non-crystalline Se-Te-Sb-Si (26 at.% Te, 19 at.% Sb and 18 at.% Si, balance Se) / ML-r²SCAN with HSE06's shift (remark: a learned potential made the glass; this method failed a lab check) / estimated Tauc gap: 1.35 eV
non-crystalline SiAlON (27.1 at.% Si, 12.2 at.% Al, 37 at.% O and 23.7 at.% N) / ML-r²SCAN with HSE06's shift (remark: a learned potential made the glass; this method failed a lab check) / estimated Tauc gap: 5.38 eV
non-crystalline Si-S-Te-Sb (35 at.% S, 14 at.% Te and 12 at.% Sb, balance Si) / ML-r²SCAN with HSE06's shift (remark: a learned potential made the glass; this method failed a lab check) / estimated Tauc gap: 1.38 eV
amorphous Zr81Al13Sc6 oxynitride with 19% N / ML-r²SCAN with HSE06's shift (remark: a learned potential made the glass; this method failed a lab check) / estimated Tauc gap: 3.75 eV
non-crystalline yttrium tantalum oxide (Y0.86Ta0.14O1.64) / ML-r²SCAN with HSE06's shift (remark: a learned potential made the glass; this method failed a lab check) / estimated Tauc gap: 5.12 eV
non-crystalline Se-In-Sn (21 at.% In and 19 at.% Sn, balance Se) / ML-r²SCAN with HSE06's shift (remark: a learned potential made the glass; this method failed a lab check) / estimated Tauc gap: 0.95 eV
non-crystalline HfAlON (22.5 at.% Hf, 16.9 at.% Al, 41.2 at.% O and 19.4 at.% N) / ML-r²SCAN with HSE06's shift (remark: a learned potential made the glass; this method failed a lab check) / estimated Tauc gap: 3.91 eV
non-crystalline aluminum titanium oxide (Al0.85Ti0.15O1.575) / ML-r²SCAN with HSE06's shift (remark: a learned potential made the glass; this method failed a lab check) / estimated Tauc gap: 4.34 eV